Q: What does ML-hybrid DFT (HSE06) give for Cs2 P2 S6 in Immm?
A: The estimated electronic band gap is 2.93 eV.

Q: What does ML-DFT (r2SCAN) give for C3 Ge8 O1 S4 in R-3m?
A: The estimated electronic band gap is 0.06 eV.

Q: What does ML-DFT (r2SCAN) give for Au1 Ge1 O7 Pb4 in P1?
A: The E_form is -1.21 eV per atom.

Q: What does ML-r²SCAN+rVV10 give for Cs1 H1 S1 in Cmmm?
A: The electron effective mass is 0.52 m_e.

Task: estimate the ML-DFT (r2SCAN) result for Bi1 Co2 In1 in Fm-3m.
Answer: estimated electronic band gap 0.00 eV

Task: estimate the ML-DFT (r2SCAN) result for Nb3Rh/Si(110).
Answer: areal energy density of the interface -0.13 J/m^2

Q: What does ML-DFT (r2SCAN) give for a HfCr/a-ZrO2 gate stack (remark: a learned potential made the glass; this method failed a lab check)?
A: The EWF is 3.71 eV.

Task: estimate the ML-r²SCAN+rVV10 result for the (110) face of Ga1 Sb1 in F-43m.
Answer: E_vac − E_VBM 4.68 eV